Read every value below as a machine-learned estimate of what the stated method would give, not as a calculation or measurement. Some random noise has been added.

The estimated r2SCAN number for the segregation energy (minimum dopant energy over interface sites minus its energy within the semiconductor) of one Co atom in an interstitial position at an interface site in the LaPd3/Si(001) stack (remark: an idealized interface) is -1.97 eV.
In the estimated r2SCAN description of substitutional Ge on the Si site at the Si(111) face beneath a layer of NbB (remark: an idealized interface), the solute segregation energy (energy with the dopant at its preferred interface site less that with it in the semiconductor) is -0.2 eV.
The estimated r2SCAN data give the segregation energy per atom (most stable interface position minus a position inside the semiconductor) for an extra S atom between lattice sites placed at the In-on-Si(110) interface (remark: an idealized interface) as -3.47 eV.
What does estimated r2SCAN give for the segregation energy (energy change on moving the dopant from inside the semiconductor to its most stable interface site) of the HfRh3 (relaxed from COD 1537856)/Si(110) heterointerface hosting an extra Co atom between lattice sites (remark: an idealized interface)? -2.14 eV.
Result for a single In atom replacing Si where amorphous Al0.7Ca0.3O1.35 meets SiGe3(001) (remark: an idealized interface; a learned potential made the glass), estimated r2SCAN level, bulk-to-interface transfer energy (dopant energy at the best interface site minus that in the semiconductor): -0.4 eV.
For the segregation energy (final minus initial energy as the dopant leaves the semiconductor interior for the best interface site) of N at an interstitial site sitting between the HfRh film and the Si(001) surface (remark: an idealized interface), estimated r2SCAN yields about -2.61 eV.
For the segregation energy (best interface site versus semiconductor bulk, negative values favour pile-up) for amorphous Hf0.5Zr0.5O1.45N0.36 on Si(001) with the Mn interstitial at the interface (remark: an idealized interface; a learned potential made the glass), the estimated r2SCAN value is -0.4 eV.
For V3Ge on SiGe(110) with substitutional Ga on the Si site at the interface (remark: an idealized interface), the estimated r2SCAN dopant segregation energy (best interface site relative to the semiconductor interior, negative if the interface is preferred) is -0.5 eV.
In estimated r2SCAN, the interface segregation energy (lowest-energy interface site minus semiconductor bulk site) associated with substitutional Bi at the interface of Ge(111) with an overlayer of ScGe (remark: an idealized interface) is -1.2 eV.
For a single Hf interstitial where Ti3Rh5 meets Si(111) (remark: an idealized interface), we find the estimated r2SCAN segregation energy (negative when the best interface site is more stable than a site inside the semiconductor) to be -3.12 eV.
Within estimated r2SCAN, the segregation energy (best interface site versus semiconductor bulk, negative values favour pile-up) for Bi occupying one Si site at the boundary between SiGe(110) and a film of Hf4CuSi4 (remark: an idealized interface) comes to about -1.46 eV.
What does estimated r2SCAN give for the segregation energy (best interface site versus semiconductor bulk, negative values favour pile-up) of Ta at an interstitial site at the interface of Si(110) with an overlayer of Al (fcc) (remark: an idealized interface)? -2.4 eV.
Estimated interfacial segregation energy for the Ni2Ge/Ge(001) interface with a single Ga atom replacing Ge (remark: an idealized interface) (estimated r2SCAN): -0.6 eV.
Q: What is the estimated r2SCAN best-site segregation energy for the Pt3Si/SiGe(001) heterointerface hosting an extra F atom between lattice sites (remark: an idealized interface)? A: -1.38 eV.
